tetragonal ScTiCu4Al2 (space group P4/mmm, no. 123) by ML-DFT (r2SCAN) -> reflectivity at 633 nm 47.4 %
orthorhombic Lu4Ir13C4 (space group Cmmm, no. 65) by ML-DFT (r2SCAN) -> reflectivity at 633 nm 55.1 %
tetragonal SrCaZn5Ni2Sb5Pd2 (space group P4/nmm, no. 129) by ML-DFT (r2SCAN) -> reflectivity at 633 nm 43.6 %
Sr2Gd15InSi (space group P-6m2) by ML-DFT (r2SCAN) -> reflectivity at 633 nm 52.1 %
orthorhombic Y2Cu2Sn3 (space group Cmcm, no. 63) by ML-DFT (r2SCAN) -> reflectivity at 633 nm 53.1 %
hexagonal La4InGaFeRu (space group P6_3cm, no. 185) by ML-DFT (r2SCAN) -> reflectivity at 633 nm 53.6 %
orthorhombic Y2TiFe4Ge2Si2 (space group Immm, no. 71) by ML-DFT (r2SCAN) -> reflectivity at 633 nm 49.8 %
orthorhombic YZn5Ga7 (space group Imm2, no. 44) by ML-DFT (r2SCAN) -> reflectivity at 633 nm 79.6 %